Rough figures, taken from calculations and perturbed at random

Formula, Symmetry, Case, Theory, Remark, Result
rhombohedral LiTaO3, -, interstitially diffusing S [+2], approximate r2SCAN, -, diffusion barrier (in all three dimensions) 0.74 eV
monoclinic HfO2, -, Mg on Hf's site next to Sr on Hf's site, approximate HSE06, the host may rearrange around Mg_Hf–Sr_Hf(-2), association energy for Mg_Hf(0) + Sr_Hf(-2) → Mg_Hf–Sr_Hf(-2) 1.01 eV
rutile GeO2, -, F at a site normally held by O and Al at a site normally held by Ge on neighbouring sites, approximate HSE06, -, "binding energy, neutral complex from neutral partners 3.84 eV"
ZnS, F-43m, "interstitial Mo atom [+3], zinc-blende, unpaired electrons: 3", approximate HSE06, -, energy barrier for diffusion (excluding formation) (in all three dimensions) 1.26 eV
HfZrO4, Pc, "Al_Zr substitutional defect paired with the V_O defect at nearest-neighbour distance, an ordered alloy", approximate HSE06, -, transition level above valence band (+2/+1) 0.18 eV
orthorhombic Si2N2O, -, Pt on interstitial sites in the 0 charge state, approximate r2SCAN, -, rate-limiting migration barrier (along [0 0 1]) 0.4 eV
diamond, -, Bi_C + V_C complex in charge state -1, approximate r2SCAN, "r2SCAN's barrier changed by -0.99 eV from the smaller supercell to the larger, so it may not be converged in the cell's size", diffusion barrier (in all three dimensions) 10.61 eV
alpha-Al2O3, R-3c, Ca on the Al site paired with a H_i interstitial, approximate HSE06, -, binding energy (positive if they attract) (Ca_Al(+1) + H_i(+1) → Ca_Al–H_i(+2)) 0.38 eV
cubic Sc2O3, Ia-3, V_O vacancy beside a F atom occupying an O site, approximate HSE06, -, "energy lowering upon pairing, F_O(+1) + v_O(+2) → F_O–v_O(+3) -0.64 eV"
bulk hexagonal BN, -, +1 state of diffusing Ag interstitials, approximate r2SCAN, -, migration energy (within the (0 0 1) plane) 0.22 eV
monoclinic ZrO2, P21/c, Y_Zr-H_i pair, approximate HSE06, -, pair binding energy for a Fermi level at mid-gap 0.49 eV
wurtzite AlN, -, Mg on Al's site next to Sc on Al's site, approximate HSE06, -, transition level for 0/-1 relative to the VBM 0.32 eV
silicon, -, Te on Si's site next to a vacancy of Si, approximate HSE06, at or just beyond a band edge in HSE06, +2/+1 level relative to the VBM 0.19 eV
anatase TiO2, -, N on the O site next to a H atom at an interstitial site, approximate HSE06, -, binding energy for E_F pinned at the conduction band's bottom 0.25 eV
cubic In2O3, -, one W atom in place of a host In atom next to Ga on the In sublattice, approximate HSE06, -, binding energy in the neutral charge state 0.1 eV
β-Si3N4, P63/m, single Al atom replacing Si directly beside C on the Si sublattice, approximate HSE06, the host may rearrange around Al_Si–C_Si(+1), transition level for +1/0 relative to the VBM -0.39 eV
rhombohedral LaAlO3, -, Sr at a site normally held by La as a nearest neighbour of one Ca atom in place of a host La atom, approximate HSE06, -, charge-conserving binding energy for Ca_La(0) + Sr_La(-1) → Ca_La–Sr_La(-1) 0.06 eV
alpha-quartz SiO2, P3221, Hf_Si-Zr_Si complex, approximate HSE06, -, distance of the 0/-1 level below the conduction band 0.68 eV
cubic Y2O3, Ia-3, Hf substituting for Y and substitutional Al on the Y site on neighbouring sites, approximate HSE06, -, association energy for Al_Y(0) + Hf_Y(0) → Al_Y–Hf_Y(0) 0.42 eV
wurtzite GaN, -, B on Ga's site next to a vacancy of Ga, approximate HSE06, B_Ga–v_Ga can rearrange into a lower defect, energy of the -1/-2 transition above the valence band top 2.24 eV
4H-SiC, P63mc, P on C's site next to a vacancy of C, approximate HSE06, -, "complex binding energy, P_C(+1) + v_C(-2) → P_C–v_C(-1) 2.08 eV"
zinc-blende GaAs, -, S_As-V_As pair, approximate HSE06, S_As–v_As can rearrange into a lower defect; v_As can rearrange into a lower defect, binding energy for E_F pinned at the valence band's top 0.18 eV
A-La2O3, -, O_i-O_i pair, approximate HSE06, -, neutral binding energy -0.21 eV
Au, Fm-3m, "vacancy-mediated magnesium diffusion, fcc, on Au's site, paired with a vacancy of Au", approximate r2SCAN, -, kinetic barrier to long-range diffusion (in all three dimensions) 0.85 eV